Properties predicted by machine learning (not calculations):

Crystal & Space group & Functional & Ionisation energy [eV] \\
\hline
MgSi16O32(11-3) surface & P2/m, no. 10 & ML-DFT (r2SCAN) & 4.81 \\